Compound; Symmetry; Functional; Reflectance below the gap
MnPb2GeO6; R3; ML-HSE06; 0.16
O16 Pd1 Zr7; P1, no. 1; ML-HSE06; 0.15
Be1 Cd2 Cu3 O6; P6_3/mmc, no. 194; ML-HSE06; 0.13
Ag1 Ga1 Hg2 S4; I-42m, no. 121; ML-HSE06; 0.20
Pd3 Se8 Ta2; Pbam, no. 55; ML-r2SCAN; 0.31
Ba1 Lu2 O8 Pb3; P-3m1, no. 164; ML-HSE06; 0.11
Mg1 O5 Ti2; Pmmm, no. 47; ML-HSE06; 0.11
Cl1 F1 Hg3 Se1 Te1; Cm, no. 8; ML-r2SCAN; 0.19
Dy2 Fe1 N3; Immm, no. 71; ML-HSE06; 0.27
O4 Rh1 Ta1; I4_1md, no. 109; ML-r2SCAN; 0.21
O3 Sc1 W1; P2_1/c, no. 14; ML-r2SCAN+U and HSE06; 0.18
Ba3 Ge1 O6 Pd1; C2/c, no. 15; ML-HSE06; 0.10
B1 C4 P1 Si4; P-1, no. 2; ML-r2SCAN; 0.22
Ge1 O12 Pb4 Si3; I4mm, no. 107; ML-r2SCAN; 0.11
Ba1 O5 Tm2 Zn1; Pnma, no. 62; ML-r2SCAN; 0.12
Ag1 Al1 O4 Pd1; Imma, no. 74; ML-r2SCAN; 0.24
O15 Sm2 Ti3 Y4; P-1, no. 2; ML-r2SCAN; 0.13
Cs6TeO6; R-3; ML-r2SCAN; 0.09
Mo2 O12 Y5; Pmn2_1, no. 31; ML-r2SCAN+U and HSE06; 0.13
Ca1 Cd3 S4; P-43m, no. 215; ML-r2SCAN; 0.14
Cr2 Mo1 O9 Sr3; P-3m1, no. 164; ML-r2SCAN; 0.19
Cu1 O14 S2 Te2 Y2; P-1, no. 2; ML-HSE06; 0.08
K2 Se3 Si1; C2/m, no. 12; ML-r2SCAN and r2SCAN+rVV10; 0.10
F4 Ga1 Rb1; Pnma, no. 62; ML-HSE06; 0.031
NaPr2NbO6; P21/c; ML-HSE06; 0.11
Ba2 Cu4 Se6 U1; P2_1/c, no. 14; ML-r2SCAN; 0.24
In3 O6 Sb1; P-1, no. 2; ML-HSE06; 0.12
Ba1 Cu1 La1 Se3; Cmcm, no. 63; ML-r2SCAN and r2SCAN+rVV10; 0.19
LiPdPS4; I4/mcm; ML-HSE06; 0.14
Zn4B6O12Te; I-43m; ML-HSE06; 0.09
Cu1 F1 Li1 O4 S1; Pnma, no. 62; ML-r2SCAN; 0.07
B2 Mg3 O6; Pnnm, no. 58; ML-r2SCAN+U and HSE06; 0.061